Predictions of a model fitted to DFT for real and hypothetical materials (not calculations).

At the ML-r²SCAN+rVV10 level, Bi/La-doped GeO<sub>2</sub> glass (9 cation % Bi and 8 cation % La) (remark: a learned potential made the glass) shows a density ρ of 4.50 g/cc.
At the ML-r²SCAN+rVV10 level, indium-bismuth-tellurium glass (13 at.% In, 10 at.% Bi and 77 at.% Te) (remark: a learned potential made the glass) shows a density ρ of 5.92 g/cc.
At the ML-r²SCAN level, glassy cobalt-tantalum-boron (70 at.% Co, 2 at.% Ta and 28 at.% B) (remark: a learned potential made the glass) shows a density ρ of 8.50 g/cc.
At the ML-r²SCAN+rVV10 level, indium-germanium-arsenic-oxygen glass (13 at.% In, 16 at.% Ge, 19 at.% As and 52 at.% O) (remark: a learned potential made the glass) shows a density ρ of 5.36 g/cc.
According to ML-r²SCAN+rVV10, (B<sub>0.71</sub>Al<sub>0.29</sub>)<sub>2</sub>O<sub>3</sub> glass (remark: a learned potential made the glass) has a density ρ of 2.14 g/cc.
According to ML-r²SCAN, glassy cobalt-molybdenum-boron (73 at.% Co, 13 at.% Mo and 14 at.% B) (remark: a learned potential made the glass) has a density ρ of 8.83 g/cc.
At the ML-r²SCAN+rVV10 level, Ta<sub>17.9</sub>Ge<sub>12.4</sub>O<sub>69.7</sub> glass (remark: a learned potential made the glass) shows a density ρ of 6.08 g/cc.
At the ML-r²SCAN+rVV10 level, amorphous C94Zr6 oxynitride with 46% N (remark: a learned potential made the glass) shows a density ρ of 3.53 g/cc.